Surrogate-model predictions

formula, theory, remark, ideal work of separation (W_sep) [J/m^2]
Fm-3m Cu(110) on I-42d CuAlSe2(110), ML-estimated r2SCAN+rVV10, this method failed a lab check: work of separation, 1.31
hexagonal molybdenum monocarbide (10-11) on trigonal platinum diselenide (0001), ML-estimated r2SCAN+rVV10, -, 1.45
cubic V3Ge(110) on cubic LuMg(111), ML-estimated r2SCAN+rVV10, -, 3.29
rock-salt terbium monotelluride (100) on cubic iron monosilicide (100), ML-estimated r2SCAN+rVV10, this method failed a lab check: work of separation, 2.32
orthorhombic ditungsten carbide (010) on silica(100) (P41212), ML-estimated r2SCAN+rVV10, this method failed a lab check: work of separation, 3.04
cubic zirconium dodecaboride (110) on rhombohedral gallium fluoride (01-12), ML-estimated r2SCAN+rVV10, this method failed a lab check: work of separation, 1.2
cubic lithium sulfide (111) on β-PbF2(111), ML-estimated r2SCAN+rVV10, -, 0.97
hexagonal Hf5Si3(10-10) on monoclinic Pt3Si(10-1), ML-estimated r2SCAN+rVV10, -, 5.07
hexagonal Hf5Ge3(10-11) on rhombohedral arsenic(0001), ML-estimated r2SCAN+rVV10, -, 2.15
rhombohedral NaInS2(10-11) on fluorite calcium fluoride (111), ML-estimated r2SCAN+rVV10, -, 0.38
Fm-3m Ag(111) on Pbcn FeAl3Si2(001), ML-estimated r2SCAN+rVV10, -, 2.27
hexagonal zirconium(0001) on monoclinic hafnium triselenide (001), ML-estimated r2SCAN+rVV10, this method failed a lab check: work of separation, 2.43
L10 platinum manganese (001) on rhombohedral sodium yttrium sulfide (0001), ML-estimated r2SCAN+rVV10, this method failed a lab check: work of separation, 0.68
P-6m2 MoC(10-10) on Fd-3m LiGa(110), ML-estimated r2SCAN+rVV10, -, 2.72
P63/mmc Ta2GaC(0001) on P6/mmm NdGa2(10-11), ML-estimated r2SCAN+rVV10, -, 3.45
L12 trinickel silicide (111) on hexagonal scandium diboride (10-11), ML-estimated r2SCAN+rVV10, -, 3.64